Estimates, from a fitted model

Columns: ML-estimated average volume per atom [Å³ per atom]; ML-estimated coefficient of thermal conductivity [W/(m K)]
CrK₂H₂Cl₅O 21 0.77
hexagonal Cl₃In (P6₃/mmc) 27 1.8
Ti0.9Os0.1 16.9 10
ScLiP₄O₁₂ 12.7 3.1
Yb₂P₂In 23 2.2
V₃N₅ 10.1 15
F-43m Li2AlCu 14.3 120
PrAl2ClO4 13.8 4.0